Estimates, from a fitted model

# ML-estimated in-plane lattice constant [Angstrom]; ML-estimated average volume per atom [Å³]; ML-estimated highest Γ-point phonon frequency [cm⁻¹]; ML-estimated Debye temperature [kelvins]; ML-estimated formation energy [eV/atom]
Hg2OF2 (P4_2/nmc) | 5.870 15.08 509 150 -1.1
Au2GdGe2 (I4/mmm) | 4.290 19.42 240 210 -0.52
Nb4O12Rb2Sr (P4/nbm) | 5.370 14.98 905 390 -2.9
RbNa3SnSe4 (I4_1/a) | 10.13 30.2 260 170 -1.1
Y3Co13C2 (P6/mmm) | 5.021 12.87 476 370 -0.23
C3GaH9O9 (R-3) | 11.67 9.89 3303 320 -1.1
Ta0.99V0.01 (Im-3m) | 3.462 18.02 181 250 -0.03
K3ScAs2O8 (P-3m1) | 5.657 15.07 914 400 -2.3
Ba3ScNiO6 (R-3c) | 9.57 15.34 616 330 -2.8
Co0.06Ir0.94Pt0.004Sb3 (Im-3) | 9.50 24.6 229 270 -0.42
Fe0.95Os0.05 (Im-3m) | 4.852 12.06 319 440 0.03
CuCo2Te3.8Se0.2 (Fd-3m) | 10.41 21.1 256 220 -0.24
Rb2RuF6 (Fm-3m) | 6.95 16.86 601 210 -2.6
SrRhGe2.7Si0.3 (I4mm) | 4.663 19.80 302 280 -0.59
KCoH0.3F2.7 (Pm-3m) | 4.221 13.41 700 410 -2.5
Ba5Li5O13 (P4/m) | 5.564 13.56 757 370 -2.1